| formula | method | remark | density [g/cm³] |
|---|---|---|---|
| melt-quenched amorphous 33.3Nb2O5-66.7BaO (mol%) | ML-r²SCAN+rVV10 | a learned potential made the glass | 5.0 |
| melt-quenched amorphous W54N20Au26 | ML-r2SCAN | a learned potential made the glass | 16.1 |
| amorphous Si23Ge19S58 | ML-r²SCAN+rVV10 | a learned potential made the glass | 2.5 |
| melt-quenched amorphous 57.5Ta2O5-42.5SrO (mol%) | ML-r²SCAN+rVV10 | a learned potential made the glass | 7.0 |